Predictions of a model fitted to DFT for materials that may not exist

ML-DFT-r2SCAN predicts that hexagonal Ir1 Sb2 Sc6 (P-62m) (remark: without LO-TO splitting) has a top zone-centre optical mode of 263 cm^-1.